Properties predicted by machine learning (not simulated directly)

Oxygen vacancy hopping in orthorhombic dibarium silicate in Pbam, #55 (ion charge: -2, path: the easiest) was studied in ML-HSE06 on a learned potential's paths, where its Em equals 0.28 eV. Actinium vacancy hopping in tetragonal Ac2SbS in P4/mmm, #123 (path: the easiest) was studied in ML-r2SCAN+rVV10 on a learned potential's paths, where its Em equals 1.95 eV. Within ML-r2SCAN on a learned potential's paths, As migration by the vacancy mechanism in Sr6Zn3Ni9Ag10As14 in Cmmm (path: the easiest) is found to have an Em of 0.86 eV. Diffusion of interstitial selenium in hexagonal Mo4Pu9Se in P6_3/mmc, #194 (path: the easiest) was studied in ML-r2SCAN on a learned potential's paths, where its Em equals 1.23 eV. Within ML-HSE06 on a learned potential's paths, oxygen vacancy hopping in rhombohedral MoIn6O12 in R-3, #148 (ion charge: -2, path: the easiest) is found to have an Em of 0.87 eV. Diffusion of interstitial strontium in trigonal strontium metaantimonate in P-31m, #162 (ion charge: 2, path: the easiest) was studied in ML-HSE06 on a learned potential's paths, where its Em equals 1.61 eV. Within ML-HSE06 on a learned potential's paths, aluminum vacancy hopping in triclinic CoGaAl7Li2P8N in P1, #1 (ion charge: 3, path: the easiest) is found to have an Em of 1.30 eV. Within ML-HSE06 on a learned potential's paths, oxygen vacancy hopping in tetragonal Al2Cd3O6 in I4/mmm, #139 (ion charge: -2, path: the easiest) is found to have an Em of 0.74 eV.